Values estimated by a neural network

ML-r²SCAN predicts that hexagonal Sc3Nb3Al6SiPt2 (space group P6_3mc, #186) has an elastic stiffness C44 of 83.6 GPa.
ML-r²SCAN gives orthorhombic Co3Fe3BaK (space group Amm2, #38) a plasmonic quality factor −ε_1/ε_2 at 633 nm of 0.06.